{"formula": "As5Be2Na3Sr4", "sg": "P4_2/mcm", "case": "300 K", "xc": "ML-r²SCAN+rVV10", "monoisotopic lattice thermal conductivity [W m⁻¹ K⁻¹]": 2.29}
{"formula": "In3N4Y", "sg": "Cm", "xc": "ML-r2SCAN", "κL (avg., isotopically pure, 300 K, r2SCAN-BTE) [W m⁻¹ K⁻¹]": 47}
{"formula": "tetragonal Er2Ge2O7", "xc": "ML-r2SCAN", "κL (avg., isotopically pure, 300 K, r2SCAN-BTE) [W m⁻¹ K⁻¹]": 4.5}
{"formula": "CoLa2O5", "sg": "P1", "case": "300 K", "xc": "ML-r2SCAN", "monoisotopic lattice thermal conductivity [W m⁻¹ K⁻¹]": 2.59}
{"formula": "AlGaLi2S2Te2", "sg": "C2", "case": "300 K", "xc": "ML-r2SCAN", "monoisotopic lattice thermal conductivity [W m⁻¹ K⁻¹]": 6.1}
{"formula": "O8P2SrTi", "sg": "C2/m", "case": "300 K", "xc": "ML-r2SCAN", "monoisotopic lattice thermal conductivity [W m⁻¹ K⁻¹]": 2.47}
{"formula": "CdF14Mg3OV3", "sg": "C2", "case": "300 K", "xc": "ML-r²SCAN+U", "monoisotopic lattice thermal conductivity [W m⁻¹ K⁻¹]": 3.5}
{"formula": "HgK2Te2", "sg": "Ibam", "case": "300 K", "xc": "ML-r²SCAN+rVV10", "monoisotopic lattice thermal conductivity [W m⁻¹ K⁻¹]": 0.54}
{"formula": "Ag2In5S8Se8Y5", "sg": "P-42m", "case": "300 K", "xc": "ML-r2SCAN", "monoisotopic lattice thermal conductivity [W m⁻¹ K⁻¹]": 1.04}
{"formula": "KLiO6P2", "sg": "P2_1/c", "case": "temperature: 300", "xc": "ML-r2SCAN", "κL (avg., isotopically pure, 300 K, r2SCAN-BTE) [W m⁻¹ K⁻¹]": 1.05}
{"formula": "B5O15PuRbSi3", "sg": "Pmm2", "xc": "ML-r2SCAN", "κL (avg., isotopically pure, 300 K, r2SCAN-BTE) [W m⁻¹ K⁻¹]": 3.4}
{"formula": "Fr2HfLi2O4", "sg": "Cmce", "xc": "ML-r2SCAN", "κL (avg., isotopically pure, 300 K, r2SCAN-BTE) [W m⁻¹ K⁻¹]": 0.96}
{"formula": "C4H3KN2O4", "sg": "C2/c", "case": "at 300 K", "xc": "ML-r²SCAN+rVV10", "monoisotopic lattice thermal conductivity [W m⁻¹ K⁻¹]": 1.07}
{"formula": "FrFePO4·6H2O", "sg": "Imm2", "case": "300 K", "xc": "ML-r²SCAN+U", "monoisotopic lattice thermal conductivity [W m⁻¹ K⁻¹]": 1.33}
{"formula": "As2Li2Si", "sg": "Ibam", "case": "300 K", "xc": "ML-r²SCAN+rVV10", "monoisotopic lattice thermal conductivity [W m⁻¹ K⁻¹]": 3.07}
{"formula": "Cs4S4V", "sg": "P4_2/nmc", "xc": "ML-r2SCAN", "κL (avg., isotopically pure, 300 K, r2SCAN-BTE) [W m⁻¹ K⁻¹]": 0.49}